Estimates for ideal, clean interfaces

{"compound": "MoP2(010)/ScTe(10-13)", "method": "estimated r2SCAN+rVV10", "work of separation [J/m²]": 1.92}
{"compound": "Fm-3m ZrN(100) on Pnma SrNbO3(100)", "method": "estimated r2SCAN+rVV10", "work of separation [J/m²]": 1.94}
{"compound": "FeNi3(110)/AuZn(100)", "method": "estimated r2SCAN+rVV10", "work of separation [J/m²]": 3.69}
{"compound": "TaB(010)/PdGe(101)", "method": "estimated r2SCAN+rVV10", "work of separation [J/m²]": 4.04}
{"compound": "PtGe(101)/SrF2(111)", "method": "estimated r2SCAN+rVV10", "remark": "this method failed a lab check: work of separation", "work of separation [J/m²]": 0.42}
{"compound": "SrMg(111)/Ti2GaC(0001)", "method": "estimated r2SCAN+rVV10", "work of separation [J/m²]": 2.31}
{"compound": "Pd(100)/LuIr2(111)", "method": "estimated r2SCAN+rVV10", "work of separation [J/m²]": 4.42}
{"compound": "Pmmn CuTe(001) on P63mc PbI2(0001) [4H polytype]", "method": "estimated r2SCAN+rVV10", "remark": "this method failed a lab check: work of separation", "work of separation [J/m²]": 0.2}
{"compound": "LuS(100)/FeSi(100)", "method": "estimated r2SCAN+rVV10", "remark": "this method failed a lab check: work of separation", "work of separation [J/m²]": 2.53}
{"compound": "Rh(100)/VRh3(111)", "method": "estimated r2SCAN+rVV10", "work of separation [J/m²]": 5.05}
{"compound": "WC(11-20)/CdP2(110)", "method": "estimated r2SCAN+rVV10", "remark": "this method failed a lab check: work of separation", "work of separation [J/m²]": 2.19}
{"compound": "TlBiS2(0001)/CaSO4(001)", "method": "estimated r2SCAN+rVV10", "work of separation [J/m²]": 0.23}